monoclinic LaBaIn2Se4 (P2/m) | ML-r²SCAN+rVV10 (remark: without LO-TO splitting) | highest-frequency Γ mode without LO–TO splitting 169 1/cm